Calculated results with some random noise added

approximate r2SCAN meta-GGA run on SiC (F-43m, no. 216), migration of the Al_Si–Va_Si pair, 3C, charge state -1 (remark: The program warned of excitonic_instability at the lowest form or on the highest hop, so an electronic state may not be the lowest; At the highest saddle the closed shell isn't the lowest electronic state; If the spin changes on the way, to 2 unpaired electrons, the barrier in r2SCAN could be as low as 4.79 eV; If the spin changes on the way, to 2 unpaired electrons, the barrier in HSE06 could be as low as 5.42 eV) finished: E_mig for 3D diffusion = 5.14 eV
approximate HSE06 hybrid DFT run on LaAlO3 (R-3c), Ta migration by the interstitial mechanism, rhombohedral, charge +2, unpaired electrons: 1 finished: E_mig for 3D diffusion = 1.07 eV
approximate r2SCAN meta-GGA run on TiO2 (P4_2/mnm, no. 136), Ru_i migration, rutile, charge state +2 (remark: The test that the top is a first-order saddle didn't settle) finished: migration barrier height along [0 0 1] = 2.96 eV
approximate r2SCAN meta-GGA run on SnO2 (P42/mnm), Hf migration by the vacancy mechanism, rutile, on Sn's site, paired with a vacancy of Sn, charge -4 (remark: r2SCAN's barrier changed by -0.36 eV from the smaller supercell to the larger, so it may not be converged in the cell's size) finished: migration barrier height along [0 0 1] = 3.19 eV
approximate HSE06 hybrid DFT run on SnO (P4/nmm, no. 129), migration of the S_O–Va_O pair, tetragonal, charge state +2 finished: 2D migration barrier in the (0 0 1) plane = 0.54 eV
approximate r2SCAN meta-GGA run on MgO (Fm-3m, no. 225), Hf_i migration, rock-salt, charge state +2, unpaired electrons: 2 (remark: If the spin changes on the way, to 0 unpaired electrons, the barrier in r2SCAN could be as low as 0.82 eV; If the spin changes on the way, to 0 unpaired electrons, the barrier in HSE06 could be as low as 0.78 eV) finished: E_mig for 3D diffusion = 2.26 eV
approximate r2SCAN meta-GGA run on CdTe (F-43m, no. 216), S_i migration, zinc-blende, charge state 0 (remark: The final single points moved r2SCAN's barrier by +0.14 eV, so it depends on the k-points, or on which electronic state a run finds) finished: E_mig for 3D diffusion = 0.14 eV
approximate r2SCAN meta-GGA run on TiN (Fm-3m, no. 225), O_i migration, rock-salt finished: E_mig for 3D diffusion = 1.88 eV
approximate r2SCAN meta-GGA run on In2O3 (Ia-3, no. 206), N_i migration, bixbyite, charge state +3 finished: E_mig for 3D diffusion = 1.51 eV
approximate r2SCAN meta-GGA run on C (Fd-3m, no. 227), Pt_i migration, diamond-cubic, charge state 0 finished: E_mig for 3D diffusion = 4.08 eV
approximate HSE06 hybrid DFT run on TaLiO3 (R3c, no. 161), Ni_i migration, rhombohedral, charge state 0 finished: 2D migration barrier in the (0 0 1) plane = 0.67 eV
approximate r2SCAN meta-GGA run on Ga2O3 (C2/m, no. 12), Ta_i migration, β-phase, charge state +5 (remark: In r2SCAN a form with the displaced host atom further from the guest, or the host further rearranged, lies up to 0.3 eV below the lowest compact form; The r2SCAN search in 240 sites also met a path whose top is at only about 1.6 eV) finished: migration barrier height along [0 1 0] = 1.84 eV
approximate r2SCAN meta-GGA run on ZrN (Fm-3m, no. 225), migration of the Ta_Zr–Va_Zr pair, rock-salt finished: E_mig for 3D diffusion = 4.35 eV
approximate r2SCAN meta-GGA run on HfO2 (Pca21), C migration by the interstitial mechanism, polar orthorhombic, charge -2 finished: migration barrier height along [0 0 1] = 0.96 eV
approximate r2SCAN meta-GGA run on Au (Fm-3m), Ge migration by the vacancy mechanism, fcc, on Au's site, paired with a vacancy of Au finished: E_mig for 3D diffusion = 0.05 eV
approximate r2SCAN meta-GGA run on ZnSe (F-43m, no. 216), B_i migration, zinc-blende, charge state +3 finished: E_mig for 3D diffusion = 1.24 eV
approximate r2SCAN meta-GGA run on TaN (P-6m2, no. 187), migration of the Mo_Ta–Va_Ta pair, WC-type finished: 2D migration barrier in the (0 0 1) plane = 3.71 eV
approximate HSE06 hybrid DFT run on GaN (P6_3mc, no. 186), migration of the Y_Ga–Va_Ga pair, wurtzite, charge state -3 finished: 2D migration barrier in the (0 0 1) plane = 2.75 eV
approximate r2SCAN meta-GGA run on ZrSiO4 (I4_1/amd, no. 141), S_i migration, zircon-type, charge state +2 finished: migration barrier height along [0 0 1] = 2.56 eV
approximate r2SCAN meta-GGA run on zinc-blende boron monoarsenide, vacancy-mediated Zn diffusion on the B sublattice, net charge -4 (remark: The guest and the vacancy have formal charges of one sign, so they may repel, and be kept together only by the definition; In r2SCAN a form with the empty site further from the guest, or the host further rearranged, lies up to 0.2 eV below the lowest compact form; The r2SCAN search in 216 sites also met a path whose top is at only about 3.1 eV) finished: E_mig for 3D diffusion = 3.59 eV
approximate r2SCAN meta-GGA run on GaP (F-43m, no. 216), Mg_i migration, zinc-blende, charge state +2 finished: E_mig for 3D diffusion = 0.79 eV
approximate r2SCAN meta-GGA run on HfSiO4 (I4_1/amd, no. 141), Fe_i migration, zircon-type, charge state 0, unpaired electrons: 2 finished: migration barrier height along [0 0 1] = 0.66 eV
approximate r2SCAN meta-GGA run on Si2N2O (Cmc2_1, no. 36), Fe_i migration, orthorhombic, charge state +2, unpaired electrons: 4 finished: migration barrier height along [0 0 1] = 0.95 eV
approximate r2SCAN meta-GGA run on InP (F-43m, no. 216), Sb_i migration, zinc-blende, charge state +1 finished: E_mig for 3D diffusion = 0.78 eV